{"formula": "triclinic (C6H18N2)Cl2", "sg": "#2", "xc": "ML-r2SCAN+rVV10", "m*_DOS,h [m0]": 9.8}
{"formula": "monoclinic ScLi2CsCl6", "sg": "#5", "xc": "ML-r2SCAN+rVV10", "m*_DOS,h [m0]": 7.0}
{"formula": "orthorhombic CoMgCuO4", "sg": "#74", "xc": "ML-r2SCAN+U", "m*_DOS,h [m0]": 4.1}
{"formula": "triclinic C12H28S4P2Ir4", "sg": "#2", "xc": "ML-r2SCAN+rVV10", "m*_DOS,h [m0]": 6.9}
{"formula": "rhombohedral NpLa3Rb3Te8", "sg": "#166", "xc": "ML-r2SCAN+rVV10", "m*_DOS,h [m0]": 2.92}
{"formula": "orthorhombic TiNaCsO3", "sg": "#63", "xc": "ML-DFT-r2SCAN", "m*_DOS,h [m0]": 6.4}
{"formula": "Mg2Ti6O11N2", "sg": "Cm", "xc": "ML-DFT-r2SCAN", "m*_DOS,h [m0]": 7.1}
{"formula": "Te(BO3)2", "sg": "C2/m", "xc": "ML-r2SCAN+rVV10", "m*_DOS,h [m0]": 6.0}
{"formula": "triclinic MoTlBr6", "sg": "#2", "xc": "ML-r2SCAN+U+rVV10", "m*_DOS,h [m0]": 3.62}
{"formula": "monoclinic CrTlGeSe3", "sg": "#11", "xc": "ML-r2SCAN+rVV10", "m*_DOS,h [m0]": 0.79}
{"formula": "orthorhombic BiFeNb2Sr4O12", "sg": "#25", "xc": "ML-DFT-r2SCAN", "m*_DOS,h [m0]": 1.70}
{"formula": "tetragonal VMg6O8", "sg": "#139", "xc": "ML-r2SCAN+U", "m*_DOS,h [m0]": 11.0}
{"formula": "monoclinic CrPbLa2O6", "sg": "#14", "xc": "ML-r2SCAN+U", "m*_DOS,h [m0]": 2.05}
{"formula": "KSnYCl6", "sg": "P312", "xc": "ML-r2SCAN+U+rVV10", "m*_DOS,h [m0]": 7.5}
{"formula": "monoclinic CuY2Ge2O8", "sg": "#8", "xc": "ML-DFT-r2SCAN", "m*_DOS,h [m0]": 10.1}
{"formula": "monoclinic Ba7H14CoF3O3S4Si", "sg": "#4", "xc": "ML-r2SCAN+rVV10", "m*_DOS,h [m0]": 10.3}